Surrogate-model predictions

crystal & functional & remark & work of separation [J/m²] \\
\hline
P63/mmc MnBi(10-10) on Fm-3m SrCl2(110) & estimated r2SCAN+rVV10 & this method failed a lab check: work of separation & 0.38 \\
TaO₂ (101)/ZrIr₃ (111) & estimated r2SCAN+rVV10 & - & 4.04 \\
MgSe (100)/Sb₂Te₃ (0001) & estimated r2SCAN+rVV10 & - & 0.3 \\
Cu₆Sn₅ (100)/BaSnF₆ (011̄2) & estimated r2SCAN+rVV10 & this method failed a lab check: work of separation & 0.59 \\
I41md TaP(101) on Pm-3m ZrRu(100) & estimated r2SCAN+rVV10 & - & 4.52 \\
P-6m2 MoP(10-11) on P42/mmc PtS(110) & estimated r2SCAN+rVV10 & this method failed a lab check: work of separation & 2.34 \\
MoP (101̄1)/ZrSi (111) & estimated r2SCAN+rVV10 & - & 3.4 \\
PdCoO₂ (011̄2)/YNiSb (110) & estimated r2SCAN+rVV10 & this method failed a lab check: work of separation & 2.67 \\
Fm-3m CdO(100) on P4mm BaTiO3(110) & estimated r2SCAN+rVV10 & - & 1.12 \\
TiAl (110)/Ca (111) & estimated r2SCAN+rVV10 & - & 1.62 \\
Sb₂Te (0001)/Pt₂B (0001) & estimated r2SCAN+rVV10 & - & 1.82 \\
YTaO₄ (010) (M′-fergusonite type)/Cd (0001) interface & estimated r2SCAN+rVV10 & this method failed a lab check: a work of adhesion's change between two substrates & 0.5 \\
P21/c Co2Al9(101) on P63/mmc Ti3AlC2(0001) & estimated r2SCAN+rVV10 & - & 4.1 \\
Ti₂GaC (0001)/SrSn (010) & estimated r2SCAN+rVV10 & - & 1.77 \\
I4/mcm Hf2Ge(211) on P-6m2 TaN(10-11) & estimated r2SCAN+rVV10 & - & 3.69 \\
Co₂Si (100)/TiSi₂ (001) (Cmcm) & estimated r2SCAN+rVV10 & - & 5.04 \\
RbF (100)/AlGaAs₂ (100) [zincblende (110)] & estimated r2SCAN+rVV10 & - & 0.22 \\
CoSi (001) (FeSi type)/Zn (0001) interface & estimated r2SCAN+rVV10 & this method has passed no lab check, and failed one on pairs that react & 2.1 \\
Cmce Ga(001) on Fdd2 TiP2S6(100) & estimated r2SCAN+rVV10 & this method failed a lab check: work of separation & 0.4 \\
RhSi (110)/KAs (001) & estimated r2SCAN+rVV10 & this method failed a lab check: work of separation & 0.82 \\
Li (111)/NaO (101̄0) & estimated r2SCAN+rVV10 & this method failed a lab check: work of separation & 1.24 \\
Si₃Ge (112) [diamond structure (110)]/RbIO₃ (112̄0) & estimated r2SCAN+rVV10 & - & 1.3 \\
ZrN (100)/HfC (100) & estimated r2SCAN+rVV10 & - & 4.16 \\
Al (100)/ScTe (101̄1) & estimated r2SCAN+rVV10 & - & 1.76 \\